Estimates for ideal, clean interfaces

Task: estimate the estimated r2SCAN+rVV10 result for a film of orthorhombic Si2N2O(110) on orthorhombic NaAlF4(010).
Answer: interface separation energy 0.91 J m-2

Q: What does estimated r2SCAN+rVV10 give for a film of cubic Fe(111) on tetragonal Nb4O5(201)?
A: The interface separation energy is 2.77 J m-2.

Q: What does estimated r2SCAN+rVV10 give for a film of cubic ZrO2(111) on rhombohedral RbErO2(0001)?
A: The interface separation energy is 0.29 J m-2.

Task: estimate the estimated r2SCAN+rVV10 result for a film of rhombohedral CsICl2(01-12) on SnSe(100) (Pnma).
Answer: interface separation energy 0.2 J m-2

Task: estimate the estimated r2SCAN+rVV10 result for a film of rhombohedral Ni3Se2(10-11) on orthorhombic BaCu2S2(100) (remark: this method failed a lab check: work of separation).
Answer: interface separation energy 0.94 J m-2

Q: What does estimated r2SCAN+rVV10 give for a film of orthorhombic ZrPtGe(100) on body-centered tetragonal Pa(110)?
A: The interface separation energy is 3.59 J m-2.

Q: What does estimated r2SCAN+rVV10 give for Immm V3B4(112) on Fm-3m Cu(111)?
A: The interface separation energy is 3.39 J m-2.

Task: estimate the estimated r2SCAN+rVV10 result for Pm-3m Ca3BiN(110) on P3121 GeO2(01-11).
Answer: interface separation energy 2.43 J m-2

Q: What does estimated r2SCAN+rVV10 give for Cmcm HfTe5(010) on P-3m1 CaZn2P2(0001) (remark: this method failed a lab check: work of separation)?
A: The interface separation energy is 0.3 J m-2.

Task: estimate the estimated r2SCAN+rVV10 result for a film of tetragonal Nb5Ge3(101) on tetragonal MgSiAs2(100) (remark: this method failed a lab check: work of separation).
Answer: interface separation energy 2.54 J m-2

Q: What does estimated r2SCAN+rVV10 give for the SrSnO3(001)/Bi(0001) interface (remark: this method failed a lab check: a work of adhesion's change between two substrates)?
A: The work of interfacial separation per unit area is 0.58 J m-2.

Task: estimate the estimated r2SCAN+rVV10 result for Pm-3m PrHg(110) on P63/mmc La(0001).
Answer: interface separation energy 1.77 J m-2

Task: estimate the estimated r2SCAN+rVV10 result for a film of cubic PbF2(110) on tetragonal Ba2CaWO6(112).
Answer: interface separation energy 1.34 J m-2

Task: estimate the estimated r2SCAN+rVV10 result for a film of B2 LiTl(110) on orthorhombic Fe3C(010).
Answer: interface separation energy 2.06 J m-2

Q: What does estimated r2SCAN+rVV10 give for P-6m2 WC(10-10) on Cmcm SrSn(001)?
A: The interface separation energy is 1.84 J m-2.

Task: estimate the estimated r2SCAN+rVV10 result for a film of cubic LaPt2(111) on CrB-type NiB(010).
Answer: interface separation energy 2.87 J m-2

Q: What does estimated r2SCAN+rVV10 give for a film of cubic Pd16S7(110) on MAX-phase Ti2GaN(0001)?
A: The interface separation energy is 4.69 J m-2.

Task: estimate the estimated r2SCAN+rVV10 result for a film of orthorhombic K2PtS2(001) on eulytine-type Bi4Ge3O12(110).
Answer: interface separation energy 0.92 J m-2

Q: What does estimated r2SCAN+rVV10 give for the InTaO4(−111)/V(110) interface (remark: this method failed a lab check: a work of adhesion's change between two substrates)?
A: The work of interfacial separation per unit area is 3.05 J m-2.

Q: What does estimated r2SCAN+rVV10 give for a film of cubic PrH2(110) on rhombohedral RbSmO2(10-14) (remark: this method failed a lab check: work of separation)?
A: The interface separation energy is 0.99 J m-2.

Q: What does estimated r2SCAN+rVV10 give for the LaGaO3(010)/Cd(0001) interface (remark: this method failed a lab check: a work of adhesion's change between two substrates)?
A: The work of interfacial separation per unit area is 1.26 J m-2.

Q: What does estimated r2SCAN+rVV10 give for a film of cubic CoSi(100) on tetragonal Mo5Ge3(100)?
A: The interface separation energy is 2.72 J m-2.

Task: estimate the estimated r2SCAN+rVV10 result for Fm-3m Ir(111) on Ibam V6Si5(010).
Answer: interface separation energy 5.29 J m-2

Q: What does estimated r2SCAN+rVV10 give for a film of L12 VRh3(110) on orthorhombic GdScO3(100) (remark: this method failed a lab check: work of separation)?
A: The interface separation energy is 2.8 J m-2.